These calculated values have been blurred a little, so none is exact.

Note that the approximate DFT-r2SCAN pair binding energy for F_O^{0} + F_O^{0} -> (F_O-F_O)^{0} (positive = bound) for a pair made of a F-for-O substitution and a F-for-O substitution in C-type O3Sc2 is about -0.1 eV.
The approximate DFT-HSE06 data give the pair binding energy for N_O^{0} + Sn_Ga^{+} -> (N_O-Sn_Ga)^{+} (positive = bound) for a pair made of a Sn-for-Ga substitution and a N-for-O substitution in β-Ga2O3 (C2/m) as 0.06 eV.
For P on N's site next to a vacancy of Ga in wurtzite GaN (P63mc) (remark: P_N–v_Ga can rearrange into a lower defect), the approximate DFT-HSE06 pair binding energy for P_N^{0} + Va_Ga^{3-} -> (P_N-Va_Ga)^{3-} (positive = bound) is about 1.11 eV.
The approximate DFT-r2SCAN functional places the pair binding energy for H_i^{+} + N_i^{-} -> (H_i-N_i)^{0} (positive = bound) for a pair made of a N interstitial and a H interstitial in diamond cubic Si (Fd-3m) at about 2.34 eV.
We consider Y on Hf's site next to a vacancy of O in monoclinic HfO2 (P21/c), for which the approximate DFT-HSE06 pair binding energy for EF = Ev + Eg/2 (positive = bound) is 0.40 eV.
If approximate DFT-HSE06 is used for a pair made of a La-for-Hf substitution and a C-for-O substitution in monoclinic HfO2 (P2_1/c), the resulting pair binding energy for C_O^{-} + La_Hf^{-} -> (C_O-La_Hf)^{2-} (positive = bound) is about 0.13 eV.
Entry for a pair made of a Zn-for-Sn substitution and a Zn-for-Sn substitution in rutile O2Sn (remark: the host may rearrange around Zn_Sn–Zn_Sn(-2)): approximate DFT-r2SCAN pair binding energy for Zn_Sn^{-} + Zn_Sn^{-} -> (Zn_Sn-Zn_Sn)^{2-} (positive = bound) = about -0.10 eV.
Approximate PBE0 pair binding energy for C_O^{2-} + La_Zr^{-} -> (C_O-La_Zr)^{3-} (positive = bound) for C on O's site next to La on Zr's site in monoclinic ZrO2 (P21/c): -1.4 eV.
